Every entry in this file is a machine-learned estimate of what the listed functional would return, not a calculated or measured result. Some random noise has been added.

Evaluating the segregation energy per dopant atom for Al occupying one Si site at the interface of a-Ta0.8Zr0.2O2.4 on SiGe3(001) (remark: an idealized interface; a learned potential made the glass) with ML-predicted DFT (r2SCAN) gives -0.89 eV.
With exchange and correlation described by ML-predicted DFT (r2SCAN), the segregation energy for substitutional Be at an interface site in the YGa6/silicon(001) stack (remark: an idealized interface) is -1.8 eV.
The entry for an extra C atom between lattice sites at the buried interface of HfIr3-covered silicon(111) (remark: an idealized interface) records the ML-predicted DFT (r2SCAN) interface segregation energy (referenced to the dopant inside the semiconductor, negative if the best interface site attracts it) as -2.2 eV.
The table lists the ML-predicted DFT (r2SCAN) segregation energy (energy change on moving the dopant from inside the semiconductor to its most stable interface site) for substitutional Mg on the Si site at the plane of contact between gadolinium (hcp) and SiGe(001) (remark: an idealized interface) as about -1.9 eV.
ML-predicted DFT (r2SCAN) | the strontium (fcc)/silicon(110) interface with substitutional P (remark: an idealized interface) | segregation energy | -1.9 eV
ML-predicted DFT (r2SCAN) puts the segregation energy (negative when the best interface site is more stable than a site inside the semiconductor) for one P atom in place of a host Si atom at the boundary between silicon(001) and a film of osmium (remark: an idealized interface) at -0.9 eV.
The short answer is that the ML-predicted DFT (r2SCAN) interfacial dopant segregation energy for one Zn atom in an interstitial position at the interface of ScGa on SiGe(001) (remark: an idealized interface) is -1.14 eV.
Entry for a single H interstitial where antimony meets silicon(001) (remark: an idealized interface): ML-predicted DFT (r2SCAN) segregation energy (negative when the best interface site is more stable than a site inside the semiconductor) = about -0.6 eV.
What does ML-predicted DFT (r2SCAN) give for the energy of segregation (dopant at the optimal interface site minus dopant in the semiconductor) of Ge substituting for Si at the silicon(110) face beneath a layer of yttrium dodecaboride (remark: an idealized interface)? 0.0 eV.
The ML-predicted DFT (r2SCAN) interface segregation energy (lowest-energy interface site minus semiconductor bulk site) for a single Co interstitial at an interface site in the a-ZrO1.71N0.19/SiGe3(001) stack (remark: an idealized interface; a learned potential made the glass) is -0.20 eV.
ML-predicted DFT (r2SCAN) interfacial dopant segregation energy for interstitial B at the SiGe(001) face beneath a layer of vanadium digermanide (remark: an idealized interface): about -3.23 eV.
